Estimates for ideal, clean interfaces

crystal, method, ideal work of separation (W_sep) [J/m²]
rhombohedral RbLaO2 (0001)/tetragonal InGaSb2 (100) [zincblende (110)] junction, estimated r²SCAN+rVV10, 0.28
hexagonal TaB2 (10-11)/C15 ScNi2 (110) junction, estimated r²SCAN+rVV10, 3.76